Estimated by a model fitted to DFT

1. m-hafnia, (Oᵢ–La_Hf) defect complex: ML-estimated HSE06 hybrid DFT (remark: shallow levels aren't counted) ε(+/0) − E_v 1.22 eV